Neural-network predictions for known or invented materials (not first-principles results).

[ML-r2SCAN+rVV10 with HSE06 band edges] La4Ti3O12(10-14) (R-3)/AgI(100) (F-43m) interface: valence band offset Ev(La4Ti3O12) − Ev(AgI) = -1.38 eV
[ML-r2SCAN+rVV10 with HSE06 band edges] MgF2(100) (P42/mnm)/BaTe(100) (Fm-3m) interface, coincidence cell 2: valence band offset Ev(MgF2) − Ev(BaTe) = -5.97 eV
[ML-r2SCAN+rVV10 with HSE06 band edges] Ga2O3(0001) (R-3c)/NaBr(110) (Fm-3m) interface: valence band offset Ev(Ga2O3) − Ev(NaBr) = -0.66 eV
[ML-r2SCAN+rVV10 with HSE06 band edges] SrO(100) (Fm-3m)/Al4C3(0001) (R-3m) interface, coincidence cell 2: valence band offset Ev(SrO) − Ev(Al4C3) = -2.27 eV
[ML-r2SCAN+rVV10 with HSE06 band edges] BeF2(10-10) (P3121)/Ba3In2O6(001) (I4/mmm) interface: valence band offset Ev(BeF2) − Ev(Ba3In2O6) = -4.61 eV
[ML-r2SCAN+rVV10 with HSE06 band edges] CuBS2(101) (I-42d)/BiOF(001) (P4/nmm) interface: valence band offset Ev(CuBS2) − Ev(BiOF) = 2.61 eV
[ML-r2SCAN+rVV10 with HSE06 band edges] AlF3(01-12) (R-3c)/SrSe(100) (Fm-3m) interface: valence band offset Ev(AlF3) − Ev(SrSe) = -6.95 eV
[ML-r2SCAN+rVV10 with HSE06 band edges] PbF2(111) (Fm-3m)/GeTe(111) (Fm-3m) interface: valence band offset Ev(PbF2) − Ev(GeTe) = -3.53 eV
[ML-r2SCAN+rVV10 with HSE06 band edges] Th3P4(110) (I-43d)/Ag2SiO3(001) (P212121) interface: valence band offset Ev(Th3P4) − Ev(Ag2SiO3) = 1.30 eV
[ML-r2SCAN+rVV10 with HSE06 band edges] SiS2(100) (Ibam)/SO2(110) (P41212) interface: valence band offset Ev(SiS2) − Ev(SO2) = 0.79 eV
[ML-r2SCAN+rVV10 with HSE06 band edges] R-3 Ba2BiSbO6(10-14) on P-3m1 Ba5Nb4O15(0001): valence band offset Ev(Ba2BiSbO6) − Ev(Ba5Nb4O15) = 1.68 eV
[ML-r2SCAN+rVV10 with HSE06 band edges] AlF3(11-20) (R-3c)/HfO2(001) (Pbca) interface: valence band offset Ev(AlF3) − Ev(HfO2) = -3.06 eV
[ML-r2SCAN+rVV10 with HSE06 band edges] Fm-3m BaO(100) on Fd-3m La2Zr2O7(110): valence band offset Ev(BaO) − Ev(La2Zr2O7) = 1.39 eV
[ML-r2SCAN+rVV10 with HSE06 band edges] P63/mmc K3P(0001) on Fm-3m HfO2(110), fit 3: valence band offset Ev(K3P) − Ev(HfO2) = 3.30 eV
[ML-r2SCAN+rVV10 with HSE06 band edges] SrMg2Sb2(0001) (P-3m1)/CaO(100) (Fm-3m) interface: valence band offset Ev(SrMg2Sb2) − Ev(CaO) = 3.00 eV
[ML-r2SCAN+rVV10 with HSE06 band edges] CaF2(111) (Fm-3m)/Sr3SiO(010) (Pnma) interface: valence band offset Ev(CaF2) − Ev(Sr3SiO) = -7.25 eV
[ML-r2SCAN+rVV10 with HSE06 band edges] SrY2O4(101) (Pnma)/MgO(100) (Fm-3m) interface: valence band offset Ev(SrY2O4) − Ev(MgO) = -0.02 eV
[ML-r2SCAN+rVV10 with HSE06 band edges] F-43m HoNiSb(110) on P21/c La2Si2O7(011) (remark: 4f levels left out): valence band offset Ev(HoNiSb) − Ev(La2Si2O7) = 4.21 eV
[ML-r2SCAN+rVV10 with HSE06 band edges] Ba2PbO4(001) (I4/mmm)/AgCuS(110) (Cmcm) interface, coincidence cell 2: valence band offset Ev(Ba2PbO4) − Ev(AgCuS) = -1.78 eV
[ML-r2SCAN+rVV10 with HSE06 band edges] Ag2BaS2(0001) (P-3m1)/Mg3Sb2(0001) (P-3m1) interface: valence band offset Ev(Ag2BaS2) − Ev(Mg3Sb2) = -1.51 eV
[ML-r2SCAN+rVV10 with HSE06 band edges] Ba2NF(10-14) (R-3m)/Si(111) (Fd-3m) interface, coincidence cell 2: valence band offset Ev(Ba2NF) − Ev(Si) = -0.32 eV
[ML-r2SCAN+rVV10 with HSE06 band edges] Rb2SnCl6(100) (Fm-3m)/ZrSe3(001) (P21/m) interface: valence band offset Ev(Rb2SnCl6) − Ev(ZrSe3) = -1.23 eV
[ML-r2SCAN+rVV10 with HSE06 band edges] BaO(100) (Fm-3m)/Th3N4(0001) (R-3m) interface: valence band offset Ev(BaO) − Ev(Th3N4) = -1.42 eV
[ML-r2SCAN+rVV10 with HSE06 band edges] AlN(10-10) (P63mc)/NaNO3(10-14) (R-3c) interface: valence band offset Ev(AlN) − Ev(NaNO3) = 2.20 eV